Estimates, from a fitted model

// BrF2H4NTe8: ML-estimated atomic volume is 21.3 Å³

// orthorhombic Li3V5Se4H8O24 (Pmmn): ML-estimated atomic volume is 10.67 Å³

// PrYbTe3: ML-estimated atomic volume is 33.3 Å³

// N3Pb10I3O13: ML-estimated atomic volume is 20.3 Å³

// CsEr2Na3Te5: ML-estimated atomic volume is 34.3 Å³

// Pr2BeCoS5: ML-estimated atomic volume is 19.49 Å³

// ZnH8BrNF3: ML-estimated atomic volume is 10.91 Å³

// Rb2FeH2C5B6O2: ML-estimated atomic volume is 12.41 Å³

// Na2BaVP2O9: ML-estimated atomic volume is 13.05 Å³

// Hg2P3F: ML-estimated atomic volume is 20.0 Å³